Neural-network predictions (not first-principles results).

Within ML-DFT (r2SCAN), tetragonal Pt5Ni (P4/mmm) is found to have an estimated E_gap of 0.00 eV.